Surrogate-model predictions

At the estimated HSE06 level, a nearest-neighbor pair of Sn in place of one Hf atom and Na on the Hf site in monoclinic HfO2 shows a binding energy (positive if they attract) (Fermi level at mid-gap) of 0.18 eV.